Estimates, from a fitted model

Columns: ML-estimated melting point [K]; ML-estimated bulk modulus [GPa]; ML-estimated Hill shear modulus [GPa]; ML-estimated Debye temperature θ_D [kelvins]
SbMo, 1775, 133, 79, 344
Te₂Hg, 760, 30.4, 15, 143
Ba₆Ni₇F₂₆, 1335, 59, 32, 332
Sm3MnAlO7, 2102, 150, 70, 424
F₄Sr, 633, 38.1, 15, 267
Rb11Nd3Mn2Br24, 853, 16.5, 7.5, 138
Mn(PF6)F (P-1), 524, 19.9, 12, 269
C₆S₂Br₄, 566, 10.4, 5.1, 158
LiHf, 1231, 54, 28, 240
ZnSiB₃P₅, 1831, 134, 100, 670
Cs2Ge(AsS3)2, 765, 15.1, 9, 166
Al₃Co, 1383, 121, 76, 551
Nb₂AlSc₃, 1618, 93, 41, 336
Tm₂Ru₂O₇, 2033, 200, 80, 457
K₂I, 801, 9.5, 3.9, 124
CuAuI₄, 649, 18.3, 9, 126
Rb₁.₉Cs₀.₁TeBr₆, 971, 14.9, 7.2, 130